| compound | functional | VBO (film relative to the substrate) [eV] |
|---|---|---|
| BeO (11-20) on HgCdTe2 (100) [zincblende (110)] | ML-r2SCAN+rVV10 with HSE06 band edges | -3.39 |